Formula	Symmetry	Method	Magnitude of the conduction-band spin splitting [meV]
Cs3Bi2ScSe6	C2/m	ML-r2SCAN+SOC	0.0
MoNa3S3F3	#146	ML-r2SCAN+SOC	0.0
AgBa2O2Br	#166	ML-r2SCAN+SOC	0.0
In2SnBr6	R3	ML-r2SCAN+SOC	10.4
C9H13Cl2N3O4GeS	P-1	ML-r2SCAN+SOC	0.0
C14H10BrN3O4	#2	ML-r2SCAN+SOC	0.0
sodium thallium nickel fluoride (NaTlNiF6)	#102	ML-r2SCAN+SOC	0.0
C6H8N2O2S2	#14	ML-r2SCAN+SOC	0.0
C11H11F5O3Te	P-1	ML-r2SCAN+SOC	0.0
thallium lead yttrium bromide (TlPbYBr6)	#163	ML-r2SCAN+SOC	0.0
Zr3Mg4HfTeSe3O24	#11	ML-r2SCAN+SOC	0.0
scandium aluminum oxide (Sc4Al6O15)	#15	ML-r2SCAN+SOC	0.0
Lu2ErAc3Se3O6	#63	ML-r2SCAN+SOC	0.0
MnPaHf2LiBa2S10	#160	ML-r2SCAN+SOC	0.2
MgSiH3	#62	ML-r2SCAN+SOC	0.0
strontium platinum oxide (Sr2Pt3O8)	#12	ML-r2SCAN+SOC	0.0
strontium yttrium scandium oxide (SrYScO4)	#63	ML-r2SCAN+SOC	0.0
C32H22F2O6MgTe4	#2	ML-r2SCAN+SOC	0.0
magnesium aluminum selenide (MgAl2Se4)	#7	ML-r2SCAN+SOC	0.0
C18H17ClO4	#4	ML-r2SCAN+SOC	0.0
C10H13BrBi	#4	ML-r2SCAN+SOC	40.2
Ba2Se3O8	#2	ML-r2SCAN+SOC	0.0
SnSr2Te2S2	#11	ML-r2SCAN+SOC	0.0
H10Au6SeSN8	#2	ML-r2SCAN+SOC	0.0
BO3	#11	ML-r2SCAN+SOC	0.0
TaK3Te2Se2	#42	ML-r2SCAN+SOC	3.1
Ca3ZnNb2O9	P21/c	ML-r2SCAN+SOC	0.0
In3Ta3Zr3Mg6N16	#62	ML-r2SCAN+SOC	0.0
RbKHBr3	#63	ML-r2SCAN+SOC	0.0
Ag3TeF7	#8	ML-r2SCAN+SOC	12.8
NaTlHgF6	P42nm	ML-r2SCAN+SOC	0.0
potassium strontium mercury antimonide (KSrHgSb)	#216	ML-r2SCAN+SOC	1.4